Estimated by a model fitted to DFT

estimated r2SCAN+rVV10 gives rhombohedral RbTmO<sub>2</sub> (10-14) grown on orthorhombic Y<sub>3</sub>TaO<sub>7</sub> (100) a work of separation per unit area of 1.4 J/m2.

estimated r2SCAN+rVV10 gives orthorhombic Fe<sub>3</sub>Al<sub>2</sub>Si<sub>4</sub> (021) grown on orthorhombic Sr<sub>2</sub>Ta<sub>2</sub>O<sub>7</sub> (010) (remark: this method failed a lab check: work of separation) a work of separation per unit area of 0.9 J/m2.

estimated r2SCAN+rVV10 predicts that P6/mmm CoSn(0001) on Pm-3m LuMg(100) has a work of separation per unit area of 3.5 J/m2.

estimated r2SCAN+rVV10 predicts that cubic LaTe (100) grown on hexagonal Ru (10-10) has a work of separation per unit area of 2.6 J/m2.

estimated r2SCAN+rVV10 predicts that monoclinic InNbO<sub>4</sub> (010) grown on tetragonal LaCuOSe (101) has a work of separation per unit area of 0.8 J/m2.

estimated r2SCAN+rVV10 predicts that Cmcm YGe3(010) on P4/mmm MnPt(101) has a work of separation per unit area of 2.9 J/m2.

estimated r2SCAN+rVV10 predicts that La(111) on W2C(101) (ζ-Fe2N structure) (remark: this method has passed no lab check, and failed one on pairs that react) has an interface separation energy of 3.2 J/m2.

estimated r2SCAN+rVV10 predicts that tetragonal Mo<sub>5</sub>Si<sub>3</sub> (110) grown on cubic NaCl (110) (remark: this method failed a lab check: work of separation) has a work of separation per unit area of 0.7 J/m2.

estimated r2SCAN+rVV10 gives MAX-phase Ti<sub>2</sub>GaN (0001) grown on trigonal Mg<sub>3</sub>Nb<sub>6</sub>O<sub>11</sub> (0001) (remark: this method failed a lab check: work of separation) a work of separation per unit area of 1.5 J/m2.

estimated r2SCAN+rVV10 predicts that orthorhombic Sb<sub>2</sub>S<sub>3</sub> (100) grown on cubic GaN (110) has a work of separation per unit area of 0.6 J/m2.

estimated r2SCAN+rVV10 gives cubic YSb (100) grown on fcc Pt (110) a work of separation per unit area of 3 J/m2.

estimated r2SCAN+rVV10 predicts that orthorhombic ZrSi (001) grown on monoclinic Pd<sub>5</sub>B<sub>2</sub> (100) has a work of separation per unit area of 3.5 J/m2.

estimated r2SCAN+rVV10 predicts that α-SeO<sub>2</sub> (100) grown on tetragonal Ca<sub>3</sub>BN<sub>3</sub> (110) has a work of separation per unit area of 1 J/m2.

estimated r2SCAN+rVV10 predicts that rhombohedral Y<sub>2</sub>C (0001) grown on orthorhombic Mo<sub>2</sub>C (010) has a work of separation per unit area of 3.1 J/m2.

estimated r2SCAN+rVV10 gives cubic ScPt<sub>3</sub> (100) grown on cubic NaF (100) (remark: this method failed a lab check: work of separation) a work of separation per unit area of 0.6 J/m2.

estimated r2SCAN+rVV10 predicts that Pm-3m TiRu(111) on Pnma GaO2H(100) (remark: this method failed a lab check: work of separation) has a work of separation per unit area of 1.7 J/m2.